* niobium silicide Nb3Si [P4_2/n], silicon–niobium anti-site defect pair, charge: 0: ML-r2SCAN antisite pair formation energy (nearby sites) 3.2 eV
* Be3ZnSi4P8 [P-1]: ML-r²SCAN and r²SCAN+rVV10 ε∞ 9
* Zr9BPd2Se9 [Imm2]: ML-r2SCAN intrinsic resistivity at 300 K 131 micro-ohm cm
* intermetallic Ba2AuGa7 [P-4m2]: ML-r2SCAN plasma frequency 4.2 eV
* Hg5TeS4 [I-4]: ML-r²SCAN+rVV10 predicted bandgap 0.0 eV
* CaGeN2(110) on a Bi2TeO6(010) substrate: ML-r²SCAN+rVV10 with HSE06 band edges valence band offset of CaGeN2 with respect to Bi2TeO6 1.2 eV
* RuY/a-HfO2 stack, with 4.5 interfacial O atoms per nm²: ML-r2SCAN (remark: a learned potential made the glass) unrelaxed work of separation 3.5 J/m2
* CaZnSnWN4 [P-1], at 300 K: ML-r2SCAN isotopically pure lattice thermal conductivity 2.9 W/(m K)
* amorphous SiO2/HfO2 interface modified by an oxide layer of 75 at.% Y and 25 at.% B on a cation basis: ML-r2SCAN (remark: a learned potential made the glass; this method failed a lab check; the HfO2 is largely crystalline) Vt shift -0.31 V
* ScNbO4(110) with a cubic C(100) overlayer: ML-r²SCAN+rVV10 (remark: this method failed a lab check) work of separation 1.8 J/m2
* MgTe (magnesium telluride) [P6_3/mmc], O atom occupying a Te lattice site, in the growth environment that most promotes this defect: ML-r²SCAN+rVV10 with HSE06 band edges (remark: further charges may be stable) formation energy ΔEf with the Fermi level at the center of the bandgap 2.0 eV
* Mg4V3O7 [R-3], (0001) surface: ML-r2SCAN hydrogen adsorption energy calculated with the r²SCAN functional -0.6 eV
* Au (gold), isolated Ru impurity: ML-r2SCAN ΔH_sol (elemental solute reference) 1.4 eV
* Ca on AlGaN2(000-1): ML-r²SCAN with HSE06 band edges (remark: this method failed a lab check) electron Schottky barrier 2.0 eV
* interface of GaAsSb (Sb content 43.75%) with Si on a (001) Si0.90625Ge0.09375 substrate: ML-HSE06 with spin–orbit coupling (remark: this method failed a lab check) valence band offset of GaAs0.5625Sb0.4375 with respect to Si 1.0 eV
* strontium indium gallium nitride Sr2InGaN [P2_1/m]: ML-HSE06 predicted bandgap 0.0 eV
* yttrium copper selenide YCuSe2 [Pnma], Cu-on-Y antisite defect, in the growth environment that most promotes this defect: ML-r²SCAN with HSE06 band edges (remark: further charges may be stable) formation energy ΔEf with the Fermi level at the center of the bandgap 0.2 eV
* SrBaMgSb2 [Cmc21], at 300 K: ML-r²SCAN+rVV10 isotopically pure lattice thermal conductivity 1.9 W/(m K)
* palladium telluride Pd16Te7 [I-43m], (1 1 1) face: an ML model of the study of adsorption in HSE06+D4 (starting from r²SCAN's structures) HSE06+D4 adsorption energy of hydrogen -0.5 eV
* MgIn3N4 [Immm]: ML-r2SCAN plasma frequency 2.8 eV
* zirconium iron nickel iodide Zr2FeNiI12 [P-31c]: ML-r²SCAN+rVV10 effective mass of electrons 7 m₀
* Ba2BiO3Cl [P4/nmm]: ML-HSE06 predicted bandgap 2.0 eV
* SrTaCN [P4/nmm], neutral N vacancy, N-rich: ML-PBEsol formation enthalpy 3.1 eV
* SrY3Ni8 [R3m]: ML-r2SCAN modulus of rigidity 42 GPa
* Sb4VSe8 [P6_3/mmc], antimony–vanadium anti-site defect pair, charge: 0: ML-r2SCAN antisite pair formation energy (nearby sites) 0.8 eV
* Re(0001)/SrF2(110) interface: ML-r²SCAN+rVV10 (remark: this method failed a lab check) work of separation 0.5 J/m2
* TaIr3(111) with a ZnF2(100) overlayer: ML-r²SCAN+rVV10 (remark: this method failed a lab check) work of separation 1.9 J/m2
* crystalline Rh3Re/a-ZrO2 stack: ML-r2SCAN (remark: a learned potential made the glass; this method failed a lab check) effective work function (EWF) 4.6 eV
* molybdenum silicide MoSi [I4_1/amd]: ML-r2SCAN (remark: without LO-TO splitting) highest Γ-point phonon frequency 428 cm⁻¹
* rubidium copper nickel chloride Rb2Cu2NiCl6 [P-1]: ML-r²SCAN+U+rVV10 effective mass of electrons 10 m₀
* CsBr(110) with a CoPt(101) overlayer: ML-r²SCAN+rVV10 (remark: this method failed a lab check) work of separation 0.6 J/m2
* inverse spinel dizinc stannate [P4_122], Zn vacancy (V_Zn) diffusion, ion charge: 2, path: the easiest: ML-HSE06 on a learned potential's paths migration energy barrier 0.3 eV